Machine-learning estimates, not calculations

At the ML-estimated hybrid DFT (HSE06) level, B on Al's site next to Y on Al's site in alpha-Al2O3 in R-3c shows a binding energy E_b (neutral pair from neutral constituents, energy cost of separating the pair) of 0.43 eV.
According to ML-hybrid DFT (HSE06), O on C's site next to Sc on Si's site in 4H-SiC in P63mc has a binding energy E_b (neutral pair from neutral constituents, energy cost of separating the pair) of 3.86 eV.
At the estimated hybrid DFT (HSE06) level, the potassium-barium pair (K_i–Ba_Mo) in molybdenite (molybdenum(IV) sulfide) in P63/mmc shows a binding energy E_b (Ba_Mo^2- + K_i^+ -> (Ba_Mo-K_i)^-, energy cost of separating the pair) of 0.88 eV.
According to surrogate hybrid DFT (HSE06), the molybdenum-lutetium pair (Mo_Hf–Lu_Hf) in hafnium dioxide (HfO2) in Pca21 has a binding energy E_b (n-type limit, E_F = E_c, energy cost of separating the pair) of -0.61 eV.
At the ML-predicted hybrid DFT (HSE06) level, the zinc-lithium pair (Zn_O–Li_Zn) in zincite (zinc(II) oxide) shows a binding energy E_b (neutral pair from neutral constituents, energy cost of separating the pair) of 3.04 eV.
According to ML-hybrid DFT (HSE06), the hydrogen-chlorine pair (H_i–Cl_i) in diamond cubic silicon has a binding energy E_b (Cl_i^+ + H_i^- -> (Cl_i-H_i)^0, energy cost of separating the pair) of 1.72 eV.
At the ML-predicted hybrid DFT (HSE06) level, Hf on Zr's site next to Zn on Zr's site in monoclinic ZrO2 in P21/c shows a binding energy E_b (Hf_Zr^0 + Zn_Zr^0 -> (Hf_Zr-Zn_Zr)^0, energy cost of separating the pair) of 0.07 eV.
At the surrogate hybrid DFT (HSE06) level, the selenium-germanium pair (Se_O–Ge_Ga) in monoclinic gallia shows a binding energy E_b (Ge_Ga^+ + Se_O^2+ -> (Ge_Ga-Se_O)^3+, energy cost of separating the pair) of -0.97 eV.
At the estimated hybrid DFT (HSE06) level, the iron-indium pair (Fe_i–In_Ga) in wurtzite gallium(III) nitride shows a binding energy E_b (In_Ga^0 + Fe_i^+ -> (In_Ga-Fe_i)^+, energy cost of separating the pair) of 0.02 eV.
According to surrogate hybrid DFT (HSE06), the nitrogen-magnesium pair (N_i–Mg_In) in IGZO (InGaZnO4) in P2/m (long-range-ordered alloy) has a binding energy E_b (neutral pair from neutral constituents, energy cost of separating the pair) of 2.11 eV.
According to estimated hybrid DFT (HSE06), Na on In's site next to Sc on In's site in bixbyite In2O3 in Ia-3 has a binding energy E_b (Na_In^2- + Sc_In^0 -> (Na_In-Sc_In)^2-, energy cost of separating the pair) of 0.08 eV.
According to ML-predicted hybrid DFT (HSE06), the sodium-calcium pair (Na_i–Ca_Hf) in HZO (HfZrO4) in Pc (long-range-ordered alloy) has a binding energy E_b (Ca_Hf^2- + Na_i^+ -> (Ca_Hf-Na_i)^-, energy cost of separating the pair) of 0.57 eV.